Estimates from a network trained on simulations for real and hypothetical materials (not calculations)

With ML-r2SCAN meta-GGA, we obtain for the Ni(H) alloy at 450 K a free energy of grain boundary segregation of -0.31 eV.